The numbers that follow are not calculations or measurements: all are machine-learned estimates of what the specified method would give. Some random noise has been added.

[ML-HSE] The Eb for neutral pair from neutral constituents (positive if bound) for the C-Ga pair (C_{N}–Ga_{B}) in c-boron nitride is 0.74 eV.
Entry for the vacancy-Li pair (V_Si–Li_Ge) in zinc-blende Si0.5Ge0.5 (F-43m, ordered alloy phase): ML-HSE binding energy (positive if they attract) (between neutral defects) = about 2.55 eV.
In ML-r²SCAN, the interfacial work of separation associated with a layer of Ta(110) on a substrate of YOF(0001) with a sheet density of 6.4e14 magnesium atoms per cm² sandwiched between them (remark: not checked against measurements) is about 0.96 J m-2.
For a system consisting of C on Ge's site next to Cu on Si's site in zinc-blende SiGe (F-43m, an ordered alloy), the ML-HSE complex binding energy (positive means attraction) for neutral pair from neutral constituents is about 0.46 eV.
ML-HSE E_bind (positive if bound) for neutral defects for the W_i–Au_i center in 2H-tungsten diselenide (P63/mmc): 1.1 eV.
If you need the separation energy per unit area (after relaxation, impurity kept on the side that minimizes the energy) for Na(110) on corundum-type Al2O3(0001) with 8.2e14 fluorine atoms per square centimetre between them (remark: this method failed a lab check: a work of adhesion's change between two substrates), ML-r2SCAN+rVV10 gives 1.80 J m-2.
In the case of the YIn/Si(111) interface with substitutional aluminum on the Si site (remark: an idealized interface), the segregation energy (minimum dopant energy over interface sites minus its energy within the semiconductor) from ML-r²SCAN is about -1.63 eV.
Entry for an Al_Zn-V_Ga pair in indium gallium zinc oxide (P2/m, ordered alloy structure): ML-HSE pairing energy (positive = bound) for neutral pair from neutral constituents = 3.0 eV.
What does ML-r²SCAN give for the interface segregation energy (lowest-energy interface site minus semiconductor bulk site) of the Mo_i defect at the Ru (hcp)/Si(111) interface (remark: an idealized interface)? about -2.27 eV.
For reference, the ML-HSE E_b (isolated defects minus complex) for neutral defects for the Oᵢ–Ni_Al complex in rhombohedral perovskite lanthanum aluminate is about 0.0 eV.
The ML-r²SCAN interfacial segregation energy (energy at the preferred interface site, taking the semiconductor interior as zero) for tellurium substituting for Si at the interface of Mg2La on Si(111) (remark: an idealized interface) is -2.0 eV.
Within ML-r²SCAN, the relaxed separation work (lower of the values for leaving the impurity on the film or on the substrate) for an overlayer of Cd(0001) on Al-terminated AlB2(0001) with 7.4 boron atoms per square nanometre at the buried interface (remark: not checked against measurements) comes to 0.8 J m-2.
The short answer is that the ML-r2SCAN+rVV10 work of adhesion (energy per area to part the interface into relaxed surfaces, leaving the impurity where the energy is lower) for Ag(111)/RuO2(101) with chlorine at 1/4 monolayer coverage between film and substrate (remark: this method has passed no lab check, and failed one on pairs that react) is 0.78 J m-2.
For a system consisting of a defect pair of oxygen in an interstitial position and substitutional magnesium (O_{i}–Mg_{Ge}) in α-germanium, the ML-HSE binding energy (positive if they attract) (between neutral defects) is about 0.91 eV.
